film of Cu(111) on BeO(11−20) (wurtzite structure)
functional: ML-r2SCAN+rVV10
remark: this method failed a lab check
ideal work of separation: 0.64 J/m²